Surrogate-model predictions

film of Al(111) [Fm-3m] on InTe(110) [Fm-3m]
functional: surrogate r2SCAN+rVV10
work of separation: 0.86 J/m²

film of Pd(100) [Fm-3m] on SnF3(100) [Fm-3m]
functional: surrogate r2SCAN+rVV10
remark: this method failed a lab check: work of separation
work of separation: 0.63 J/m²